Estimated by a model fitted to DFT

{"compound": "Nb3Au (100)/In (001) stack", "method": "ML-predicted r²SCAN+rVV10", "work of separation [J/m²]": 2.7}
{"compound": "Ti4O5 (101)/Ru7B3 (0001) stack", "method": "ML-predicted r²SCAN+rVV10", "work of separation [J/m²]": 5}
{"compound": "Hf3Al3C5 (0001)/β-Co (100) stack", "method": "ML-predicted r²SCAN+rVV10", "work of separation [J/m²]": 3.5}
{"compound": "SnWO4 (010)/YTaO4 (001) stack", "method": "ML-predicted r²SCAN+rVV10", "work of separation [J/m²]": 0.6}
{"compound": "Te3SeO8 (001)/RbDyS2 (10-11) stack", "method": "ML-predicted r²SCAN+rVV10", "work of separation [J/m²]": 0.4}
{"compound": "HfH2 (101)/Cu3Ge (100) stack", "method": "ML-predicted r²SCAN+rVV10", "work of separation [J/m²]": 2.2}
{"compound": "body-centered cubic W (111)/Cr2AlC (0001) stack", "method": "ML-predicted r²SCAN+rVV10", "work of separation [J/m²]": 5}
{"compound": "SrF2 (110)/PtP2 (110) stack", "method": "ML-predicted r²SCAN+rVV10", "work of separation [J/m²]": 0.5}
{"compound": "P21/c Pd7Se2(001) on Pnma Cr3C2(001)", "method": "ML-predicted r²SCAN+rVV10", "work of separation [J/m²]": 3.7}
{"compound": "interface between Fe (110) and KBr (110)", "method": "ML-predicted r²SCAN+rVV10", "remark": "this method failed a lab check: a work of adhesion's change between two substrates", "work of separation [J/m²]": 0.5}
{"compound": "PtS2 (0001)/NaRhO2 (10-14) stack", "method": "ML-predicted r²SCAN+rVV10", "work of separation [J/m²]": 0.9}
{"compound": "YH2 (111)/Na2PtO2 (010) stack", "method": "ML-predicted r²SCAN+rVV10", "remark": "this method failed a lab check: work of separation", "work of separation [J/m²]": 1.1}
{"compound": "YN (100)/Sr2Si (100) stack", "method": "ML-predicted r²SCAN+rVV10", "work of separation [J/m²]": 0.6}
{"compound": "Sc2C (0001)/GaAs (110) stack", "method": "ML-predicted r²SCAN+rVV10", "remark": "this method failed a lab check: work of separation", "work of separation [J/m²]": 2.4}
{"compound": "Nb3Au (111)/GaP (111)A stack", "method": "ML-predicted r²SCAN+rVV10", "remark": "this method failed a lab check: work of separation", "work of separation [J/m²]": 3.5}
{"compound": "SnO2 (100)/KErS2 (10-11) stack", "method": "ML-predicted r²SCAN+rVV10", "work of separation [J/m²]": 0.5}
{"compound": "Cmcm ScGe(010) on C2/m As2Te3(001)", "method": "ML-predicted r²SCAN+rVV10", "remark": "this method failed a lab check: work of separation", "work of separation [J/m²]": 1.5}
{"compound": "Rh(001) on ZrO2(001) (tetragonal zirconia structure)", "method": "ML-predicted r²SCAN+rVV10", "remark": "this method failed a lab check: a work of adhesion's change between two substrates", "work of separation [J/m²]": 1.8}
{"compound": "Cs (100)/HfN (100) stack", "method": "ML-predicted r²SCAN+rVV10", "work of separation [J/m²]": 0.4}
{"compound": "Fm-3m Pd(110) on Fm-3m GeTe(110)", "method": "ML-predicted r²SCAN+rVV10", "remark": "this method failed a lab check: work of separation", "work of separation [J/m²]": 3}
{"compound": "Rh (100)/Ta4AlC3 (0001) stack", "method": "ML-predicted r²SCAN+rVV10", "work of separation [J/m²]": 6.4}
{"compound": "P63/mmc AgCoO2(0001) on Cmcm Ta3N5(110)", "method": "ML-predicted r²SCAN+rVV10", "work of separation [J/m²]": 1.6}
{"compound": "interface between Au (001) and baddeleyite-structured HfO2 (001)", "method": "ML-predicted r²SCAN+rVV10", "remark": "this method failed a lab check: a work of adhesion's change between two substrates", "work of separation [J/m²]": 0.8}
{"compound": "Hf (0001)/YCu5 (10-10) stack", "method": "ML-predicted r²SCAN+rVV10", "work of separation [J/m²]": 3.5}
{"compound": "Ag (110)/trigonal SiO2 (10-11) stack", "method": "ML-predicted r²SCAN+rVV10", "remark": "this method failed a lab check: work of separation", "work of separation [J/m²]": 1.4}
{"compound": "P63/mmc WSe2(0001) on Pnma SrZrO3(101)", "method": "ML-predicted r²SCAN+rVV10", "work of separation [J/m²]": 0.5}
{"compound": "body-centered cubic W (100)/Sr2Si (100) stack", "method": "ML-predicted r²SCAN+rVV10", "remark": "this method failed a lab check: work of separation", "work of separation [J/m²]": 1.5}
{"compound": "P4/mmm TaRu(101) on P42/mnm TiO2(100)", "method": "ML-predicted r²SCAN+rVV10", "remark": "this method failed a lab check: work of separation", "work of separation [J/m²]": 2.8}
{"compound": "TlBiTe2 (0001)/rhombohedral Al2O3 (01-12) stack", "method": "ML-predicted r²SCAN+rVV10", "work of separation [J/m²]": 0.4}
{"compound": "Ru (10-11)/Zr5Si3 (10-10) stack", "method": "ML-predicted r²SCAN+rVV10", "work of separation [J/m²]": 5.2}
{"compound": "FeCo (110)/Sr2TiO4 (110) stack", "method": "ML-predicted r²SCAN+rVV10", "remark": "this method failed a lab check: work of separation", "work of separation [J/m²]": 1.3}
{"compound": "R-3m CaCN2(11-20) on P-3m1 MgCl2(0001)", "method": "ML-predicted r²SCAN+rVV10", "work of separation [J/m²]": 0.3}